formula  method  remark  formation energy [eV atom⁻¹]
melt-quenched amorphous Si–Zr–Ta–O (14.4 at.% Si, 9.3 at.% Zr, 8.3 at.% Ta and 68.1 at.% O)  ML-r²SCAN+rVV10  a learned potential made the glass  -3.14
a-NiCrHf (atomic ratio Ni:Cr:Hf = 51:36:13)  ML-DFT-r2SCAN  a learned potential made the glass  0.04
melt-quenched amorphous Sc–La–Al–O (20 at.% Sc, 10.4 at.% La, 9.6 at.% Al and 60 at.% O)  ML-r²SCAN+rVV10  a learned potential made the glass  -3.66
amorphous Nb79Y14B7  ML-DFT-r2SCAN  a learned potential made the glass  0.16
melt-quenched amorphous Ca–Si–O (36.4 at.% Ca, 9.1 at.% Si and 54.5 at.% O)  ML-r²SCAN+rVV10  a learned potential made the glass  -3.18
melt-quenched amorphous SiN:H (36 at.% Si, 44 at.% N and 20 at.% H, 2.081 g/cc)  ML-r²SCAN+rVV10  a learned potential made the glass  -0.81
melt-quenched amorphous Al–Zr–Hf–O (15.4 at.% Al, 12.9 at.% Zr, 7.5 at.% Hf and 64.1 at.% O)  ML-r²SCAN+rVV10  a learned potential made the glass  -3.50
melt-quenched amorphous TiSbPS (atomic ratio Ti:Sb:P:S = 86:6:4:4)  ML-r²SCAN+rVV10  a learned potential made the glass  -0.26
amorphous Si58Ti22Ba20 oxide  ML-r²SCAN+rVV10  a learned potential made the glass  -3.15
melt-quenched amorphous Mg–Al–O–N (46 at.% Mg, 6.9 at.% Al, 28.7 at.% O and 18.4 at.% N)  ML-r²SCAN+rVV10  a learned potential made the glass  -1.97
amorphous Si34Ag66  ML-r²SCAN+rVV10  a learned potential made the glass  0.27
melt-quenched amorphous GeAsPTe (atomic ratio Ge:As:P:Te = 31:20:7:42)  ML-r²SCAN+rVV10  a learned potential made the glass  0.09
a-CoFeSiP (atomic ratio Co:Fe:Si:P = 49:23:6:22)  ML-DFT-r2SCAN  a learned potential made the glass  -0.19
amorphous Al75N25 at 2.591 g/cm³  ML-r²SCAN+rVV10  a learned potential made the glass  -0.46
melt-quenched amorphous Al–Ta–O (30.6 at.% Al, 6.7 at.% Ta and 62.7 at.% O)  ML-r²SCAN+rVV10  a learned potential made the glass  -3.18
melt-quenched amorphous In–W–O (28.1 at.% In, 7.5 at.% W and 64.5 at.% O)  ML-r²SCAN+rVV10  a learned potential made the glass  -1.92
amorphous Ca79Fe9Zr12  ML-DFT-r2SCAN  a learned potential made the glass  0.15
melt-quenched amorphous Zr–Y–O–N (19.1 at.% Zr, 17.7 at.% Y, 60 at.% O and 3.2 at.% N)  ML-r²SCAN+rVV10  a learned potential made the glass  -3.65
melt-quenched amorphous GeAsTeS (atomic ratio Ge:As:Te:S = 23:21:44:12)  ML-r²SCAN+rVV10  a learned potential made the glass  0.03
melt-quenched amorphous In–Pb–O (29.1 at.% In, 13.7 at.% Pb and 57.3 at.% O)  ML-r²SCAN+rVV10  a learned potential made the glass  -1.65
melt-quenched amorphous GeTeSe (atomic ratio Ge:Te:Se = 31:26:43)  ML-r²SCAN+rVV10  a learned potential made the glass  -0.09
amorphous W59Si25Sn10Ge6 oxide  ML-r²SCAN+rVV10  a learned potential made the glass  -2.29
melt-quenched amorphous Zr–Si–W–O (13.5 at.% Zr, 11.9 at.% Si, 6 at.% W and 68.7 at.% O)  ML-r²SCAN+rVV10  a learned potential made the glass  -3.04
amorphous Al60Hf25Zr15 oxynitride with 18% N  ML-r²SCAN+rVV10  a learned potential made the glass  -3.03
melt-quenched amorphous MgBH (atomic ratio Mg:B:H = 56:34:10, 1.983 g/cc)  ML-r²SCAN+rVV10  a learned potential made the glass  0.12
a-CaTi (atomic ratio Ca:Ti = 63:37)  ML-DFT-r2SCAN  a learned potential made the glass  0.24
melt-quenched amorphous Si–Ca–Zr–O (22.7 at.% Si, 8.3 at.% Ca, 5.1 at.% Zr and 63.9 at.% O)  ML-r²SCAN+rVV10  a learned potential made the glass  -3.17
melt-quenched amorphous AlNOH (atomic ratio Al:N:O:H = 62:6:20:12, 2.371 g/cc)  ML-r²SCAN+rVV10  a learned potential made the glass  -1.09
amorphous Ni79B9W12  ML-DFT-r2SCAN  a learned potential made the glass  0.05
melt-quenched amorphous GeAsTe (atomic ratio Ge:As:Te = 34:17:49)  ML-r²SCAN+rVV10  a learned potential made the glass  0.07
melt-quenched amorphous Hf–Al–O–N (30.8 at.% Hf, 8.2 at.% Al, 35.4 at.% O and 25.6 at.% N)  ML-r²SCAN+rVV10  a learned potential made the glass  -2.76
amorphous Hf33Al31Ti23Te13 oxide  ML-r²SCAN+rVV10  a learned potential made the glass  -3.15